Cu2Co3O5 (space group R3m) was studied in ML-r²SCAN+U, where its birefringence at 589 nm equals 0.17. Within ML-DD-RSH-CAM, Sn on Bi's site in BiScTe3 (space group R3m) (remark: further charges may be stable) is found to have a transition level below conduction band (0/-1) of 1.3 eV. Within ML-r²SCAN+U and HSE06, Mn2Tl3Cl2F5 (space group Cc) is found to have a strongest infrared line of 271 cm-1. Within ML-r2SCAN, Fe3Rh4Pt intermetallic (space group R-3m) is found to have a resistivity times mean free path of 13 ×10⁻¹⁶ Ω m². Within ML-r2SCAN, ZrCo4Au intermetallic (space group P-62m) is found to have a reflectance (450 nm) of 55 %. YPdO3 (space group Pnma) was studied in ML-r2SCAN, where its states at the Fermi level equals 0.26 per eV per atom. Within ML-r2SCAN, HoPdSn intermetallic (space group P-62m) is found to have an absorption of a small sphere in water (700 to 1350 nm) of 4.1 μm²/μm³. BaMg3InTe4Pb (space group P4/mmm) was studied in ML-r2SCAN, where its elastic constant (C44) equals 16 GPa. Within ML-r²SCAN+rVV10 shifted to the HSE06 gap, SrCaGeS4 (space group P21/m) is found to have a birefringence at 589 nm of 0.05. Within ML-r2SCAN, the (101) surface of Rb2(OH)I (space group P4mm) is found to have a predicted gap at face of 3.6 eV. BaMg5Bi4 intermetallic (space group P-3m1) was studied in ML-r²SCAN+rVV10, where its formation energy with spin-orbit coupling equals -0.5 eV/atom. orthorhombic Ba2In2O5(100) contacted by orthorhombic Cu2GeTe3(010) was studied in ML-r²SCAN+rVV10 with HSE06 band edges (remark: this method failed a lab check), where its hole barrier equals 1.3 eV.